Estimates, from a fitted model

For each compound: ML-estimated band gap [electron volts]; ML-estimated formation enthalpy [eV/atom]
Cs₂NaIBr₂ (Pnma) is 5.6 -1.89
Nd(AlS2)3 is 2.8 -1.63
CsYTe₂ is 2.5 -1.63
SmLaO₃ is 5.2 -3.78
GdPdSb0.95Ge0.05 is 0.33 -1.16
Tm₃CaIn₁₁S₂₂ is 1.6 -1.13
HfSe₂O₆ is 5.0 -1.87
SiGeTe3 is 0.8 -0.16
AlVTe₂Se₈ (P2₁/c) is 1.0 -0.40
CuGa₀.₉In₀.₁S₂ is 2.3 -0.73
Se₉Hg₆P₂Cl₆ is 2.5 -0.47
WB₂(PbO₂)₆ is 3.0 -1.76
Cu0.32Bi1.88Y0.12Se3 is 0.67 -0.41
Ca8Sn4C15 is 2.0 -0.09
Ag₀.₉In₀.₉₁Sn₀.₀₉Se₂ is 1.3 -0.45
Y₂S₂.₉Se₀.₁ is 2.9 -2.38